Estimated by a model fitted to DFT

Formula & Functional & Remark & Result \\
\hline
AuSn4(001) (Ccce) on a PtIn2(111) (Fm-3m) substrate & ML-estimated r²SCAN+rVV10 & - & ideal work of separation (W_sep) 1.2 J m-2 \\
MoSe2(0001) (P63/mmc) on a ScAl3C3(0001) (P63/mmc) substrate & ML-estimated r²SCAN+rVV10 & - & ideal work of separation (W_sep) 1.2 J m-2 \\
Y(0001)/Re-terminated rhenium diboride-structured ReB2(0001) & ML-estimated r²SCAN+rVV10 & this method has passed no lab check, and failed one on pairs that react & separation work 3.5 J m-2 \\
Pm-3m Ti3AlN(110) on Fm-3m VN(100) & ML-estimated r²SCAN+rVV10 & - & ideal work of separation (W_sep) 4.2 J m-2 \\
Ni(111) (Fm-3m) on a SiO2(001) (I-42d) substrate & ML-estimated r²SCAN+rVV10 & this method failed a lab check: work of separation & ideal work of separation (W_sep) 1.8 J m-2 \\
Mo2C(111) (Pbcn) on a RuSb2(010) (Pnnm) substrate & ML-estimated r²SCAN+rVV10 & this method failed a lab check: work of separation & ideal work of separation (W_sep) 2.9 J m-2 \\
In(101) (I4/mmm) on a SmSI(0001) (R-3m) substrate & ML-estimated r²SCAN+rVV10 & this method failed a lab check: work of separation & ideal work of separation (W_sep) 0.3 J m-2 \\
BeS(100) (F-43m) on a ScNbO4(110) (P2/c) substrate & ML-estimated r²SCAN+rVV10 & - & ideal work of separation (W_sep) 1.4 J m-2 \\